# Machine-learning estimates

When a (310)-oriented surface of Ni3Ru [Pm-3m, #221] is calculated with ML-RPBE, the RPBE adsorption energy of N is -0.39 eV.
We ran ML-HSE06 + spin-orbit coupling on the interface of Cd0.4375Zn0.5625Se with indium arsenide, pseudomorphic on GaSb(001) (remark: this method failed a lab check) and found that its band offset VBM(Zn0.5625Cd0.4375Se) − VBM(InAs) is -0.65 eV.